Please note that all values here are machine-learned estimates of the indicated method's results, not actual calculations or measurements. Some random noise has been added.

The ML-estimated DFT-HSE06 functional places the pair binding energy (> 0 is attractive) for neutral pair from neutral constituents for Mn on Al's site next to W on Al's site in wurtzite AlN (P63mc) at 1.2 eV.
Note that the ML-estimated DFT-HSE06 pair binding energy (positive = bound) for neutral pair from neutral constituents for a nearest-neighbor Pd_i–Au_Si pair in 4H-silicon carbide is 3.8 eV.
Turning to a vacancy of O next to Sb on O's site in theta-Al2O3 (C2/m), the ML-estimated DFT-HSE06 binding energy (positive if they attract) (between neutral defects) amounts to 2.93 eV.
Property: association energy (neutral defects, isolated defects minus complex); system: W on Si's site next to interstitial Li in 4H-SiC (P63mc); ML-estimated DFT-HSE06 value: about 2.8 eV.
